Surrogate-model predictions

| Formula | Method | Remark | Result |
|---|---|---|---|
| Ca3PN(110) on top of ScAuSn(110) | estimated r2SCAN+rVV10 | - | work per unit area to separate the interface into two free surfaces 1.5 J/m2 |
| R-3m PtTe(0001) on P63/mmc NiAs(10-10) | estimated r2SCAN+rVV10 | - | work per unit area to separate the interface into two free surfaces 0.7 J/m2 |
| Fm-3m LaSb(100) on Fm-3m MgO(100) | estimated r2SCAN+rVV10 | this method failed a lab check: work of separation | work per unit area to separate the interface into two free surfaces 0.47 J/m2 |
| Mo2GaC(0001) on top of GdAlO3(110) | estimated r2SCAN+rVV10 | this method failed a lab check: work of separation | work per unit area to separate the interface into two free surfaces 2 J/m2 |
| VTc(110) on top of AuSn(0001) | estimated r2SCAN+rVV10 | - | work per unit area to separate the interface into two free surfaces 3.17 J/m2 |
| MnAs(10-10) on top of InGa3N4(010) [wurtzite (11-20)] | estimated r2SCAN+rVV10 | this method failed a lab check: work of separation | work per unit area to separate the interface into two free surfaces 1.48 J/m2 |
| Nb3Sn(100) on top of NiAl(110) | estimated r2SCAN+rVV10 | - | work per unit area to separate the interface into two free surfaces 3.06 J/m2 |
| Pd(001)/PtSi(210) stack | estimated r2SCAN+rVV10 | this method has passed no lab check, and failed one on pairs that react | reversible work per unit area to separate the interface into two free surfaces 3.49 J/m2 |
| MoSi2(001) on top of TaTe2(20-1) | estimated r2SCAN+rVV10 | - | work per unit area to separate the interface into two free surfaces 0.87 J/m2 |
| Pm-3m HoRh(100) on Imma Zn2SnO4(010) [spinel (110)] | estimated r2SCAN+rVV10 | this method failed a lab check: work of separation | work per unit area to separate the interface into two free surfaces 3.99 J/m2 |
| BaPd(010) on top of WC(10-10) | estimated r2SCAN+rVV10 | - | work per unit area to separate the interface into two free surfaces 1.92 J/m2 |
| Zr(0001) on ZnF2(100) (rutile structure) | estimated r2SCAN+rVV10 | this method has passed no lab check, and failed one on pairs that react | reversible work per unit area to separate the interface into two free surfaces 2.9 J/m2 |